Crystal	Symmetry	Method	Unscreened free-electron (Drude) plasma energy [eV]
Mg2AgAu4In	R-3m, No. 166	ML-r2SCAN	7.68
La13PSe4S8	C2, No. 5	ML-r2SCAN+rVV10	3.70
NbTiIrPt	Pmmm, No. 47	ML-r2SCAN	6.37
Y4ScZn	P4/mmm, No. 123	ML-r2SCAN	2.57
MgIrCuZn	F-43m, No. 216	ML-r2SCAN	6.65
Ba2Sr3Mn2	C2/m, No. 12	ML-r2SCAN	1.53
Mg4Pt2Zn	R-3m, No. 166	ML-r2SCAN	5.63
Y8Zn3Se5	R-3m, No. 166	ML-r2SCAN	2.53
Ba3La2Ga8Au11	P63mc, No. 186	ML-r2SCAN	2.79
YPd3Au2	P6/mmm	ML-r2SCAN	4.64
Ag2InTe3	Imm2, No. 44	ML-r2SCAN+rVV10	2.79
NaSi10Sn3As	C2/m, No. 12	ML-r2SCAN	1.73
BaLaMg10	Pmmm, No. 47	ML-r2SCAN	3.51
Mg2Cu3AgIr2	Pm, No. 6	ML-r2SCAN	4.59
Cu2AgGe	Fm-3m	ML-r2SCAN	7.26
Co4Si3	Pnma, No. 62	ML-r2SCAN	2.64
Zr5ScIn3Cu3Ag4	R-3m, No. 166	ML-r2SCAN	2.33
Zr4NbC5	I4/m, No. 87	ML-r2SCAN	4.53
Sr4AlO5	I4/m	ML-r2SCAN	1.97
HfRhPd2	I4/mmm, No. 139	ML-r2SCAN	4.20
Mg5TaNi7Pt7	P63mc	ML-r2SCAN	2.77
Y2Ir2Cu	C2/c, No. 15	ML-r2SCAN	2.93
NdIr3Ni2	P6/mmm, No. 191	ML-r2SCAN	4.47
Sc2MgGeP4	P21/m, No. 11	ML-r2SCAN+rVV10	1.83